{"compound": "Sn(100) on LaScO3(010) (orthorhombic perovskite structure)", "method": "ML-r2SCAN+rVV10 with HSE06 band edges", "Schottky barrier height for electrons [eV]": 2.76}
{"compound": "Ir(111)–LaGaO3(120) (orthorhombic perovskite type) interface", "method": "ML-r2SCAN+rVV10 with HSE06 band edges", "Schottky barrier height for electrons [eV]": 2.86}
{"compound": "Ga(010)–SiC(11−20) (4H structure) interface", "method": "ML-r2SCAN+rVV10 with HSE06 band edges", "Schottky barrier height for electrons [eV]": 1.56}
{"compound": "Sr(111)–MgWO4(−111) (wolframite type) interface", "method": "ML-r2SCAN+rVV10 with HSE06 band edges", "Schottky barrier height for electrons [eV]": 0.42}
{"compound": "Co(0001) on BaWO4(001) (scheelite structure)", "method": "ML-r2SCAN+rVV10 with HSE06 band edges", "Schottky barrier height for electrons [eV]": 2.02}
{"compound": "Ni(001)–InTaO4(010) (wolframite type) interface", "method": "ML-r2SCAN+rVV10 with HSE06 band edges", "Schottky barrier height for electrons [eV]": 1.78}
{"compound": "Mo(110) on ZrO2(001) (baddeleyite structure)", "method": "ML-r2SCAN+rVV10 with HSE06 band edges", "Schottky barrier height for electrons [eV]": 1.17}
{"compound": "K(110)–CaF2(110) (fluorite type) interface", "method": "ML-r2SCAN+rVV10 with HSE06 band edges", "Schottky barrier height for electrons [eV]": 2.00}
{"compound": "CuAu(101) on ZnWO4(010) (wolframite structure)", "method": "ML-r2SCAN+rVV10 with HSE06 band edges", "Schottky barrier height for electrons [eV]": 0.89}
{"compound": "Pb(001)–Sr-ended SrHfO3(010) (orthorhombic perovskite type) interface", "method": "ML-r2SCAN+rVV10 with HSE06 band edges", "Schottky barrier height for electrons [eV]": 2.82}
{"compound": "Ti(0001) on CdF2(111) (fluorite structure)", "method": "ML-r2SCAN+rVV10 with HSE06 band edges", "Schottky barrier height for electrons [eV]": 0.24}
{"compound": "Ru(0001)–LaInO3(100) (orthorhombic perovskite type) interface", "method": "ML-r2SCAN+rVV10 with HSE06 band edges", "Schottky barrier height for electrons [eV]": 1.50}
{"compound": "Ag(111)–NaF(001) (rock salt type) interface", "method": "ML-r2SCAN+rVV10 with HSE06 band edges", "Schottky barrier height for electrons [eV]": 4.25}
{"compound": "Mo(110)–LaInO3(010) (orthorhombic perovskite type) interface", "method": "ML-r2SCAN+rVV10 with HSE06 band edges", "Schottky barrier height for electrons [eV]": 1.09}
{"compound": "Cu3Au(111) on Ta3N5(011) (pseudobrookite structure)", "method": "ML-r2SCAN+rVV10 with HSE06 band edges", "Schottky barrier height for electrons [eV]": 0.14}
{"compound": "Co(0001) on Bi2O3(−101) (bismite structure)", "method": "ML-r2SCAN+rVV10 with HSE06 band edges", "Schottky barrier height for electrons [eV]": 1.40}
{"compound": "Ga(010)–Hf-ended SrHfO3(010) (orthorhombic perovskite type) interface", "method": "ML-r2SCAN+rVV10 with HSE06 band edges", "Schottky barrier height for electrons [eV]": 2.36}
{"compound": "Pt(111) on La2SiO5(−101) (X1 oxyorthosilicate structure)", "method": "ML-r2SCAN+rVV10 with HSE06 band edges", "Schottky barrier height for electrons [eV]": 3.75}
{"compound": "Cu(001)–LaGaO3(100) (orthorhombic perovskite type) interface", "method": "ML-r2SCAN+rVV10 with HSE06 band edges", "Schottky barrier height for electrons [eV]": 1.97}
{"compound": "Ta(110)–LiCl(001) (rock salt type) interface", "method": "ML-r2SCAN+rVV10 with HSE06 band edges", "Schottky barrier height for electrons [eV]": 3.27}
{"compound": "Zn(0001) on TiO2(110) (brookite structure)", "method": "ML-r2SCAN+rVV10 with HSE06 band edges", "Schottky barrier height for electrons [eV]": 0.42}
{"compound": "Cu3Au(111) on GaN(10−10) (wurtzite structure)", "method": "ML-r2SCAN+rVV10 with HSE06 band edges", "Schottky barrier height for electrons [eV]": 1.52}
{"compound": "RuAl(110)–LiTaO3(11−20) (lithium niobate type) interface", "method": "ML-r2SCAN+rVV10 with HSE06 band edges", "Schottky barrier height for electrons [eV]": 1.49}
{"compound": "NiAl(110)–PbF2(110) (fluorite type) interface", "method": "ML-r2SCAN+rVV10 with HSE06 band edges", "Schottky barrier height for electrons [eV]": 2.05}
{"compound": "Zn(0001)–HfO2(210) (polar orthorhombic hafnia structure) interface", "method": "ML-r2SCAN+rVV10 with HSE06 band edges", "Schottky barrier height for electrons [eV]": 2.35}
{"compound": "Co(0001)–MgCO3(10−14) (calcite type) interface", "method": "ML-r2SCAN+rVV10 with HSE06 band edges", "Schottky barrier height for electrons [eV]": 2.74}
{"compound": "Sc(0001)–YAlO3(001) (orthorhombic perovskite type) interface", "method": "ML-r2SCAN+rVV10 with HSE06 band edges", "Schottky barrier height for electrons [eV]": 2.45}
{"compound": "Zr(0001)–CaZrO3(001) (orthorhombic perovskite type) interface", "method": "ML-r2SCAN+rVV10 with HSE06 band edges", "Schottky barrier height for electrons [eV]": 0.88}
{"compound": "Cu(111)–YPO4(100) (zircon type) interface", "method": "ML-r2SCAN+rVV10 with HSE06 band edges", "Schottky barrier height for electrons [eV]": 3.64}
{"compound": "Ru(0001) on CaTiO3(001) (orthorhombic perovskite structure)", "method": "ML-r2SCAN+rVV10 with HSE06 band edges", "Schottky barrier height for electrons [eV]": 0.29}
{"compound": "Al(001)–Li3PO4(010) (lithiophosphate type) interface", "method": "ML-r2SCAN+rVV10 with HSE06 band edges", "Schottky barrier height for electrons [eV]": 3.69}
{"compound": "Bi(0001)–SiO2(110) (rutile structure) interface", "method": "ML-r2SCAN+rVV10 with HSE06 band edges", "Schottky barrier height for electrons [eV]": 2.85}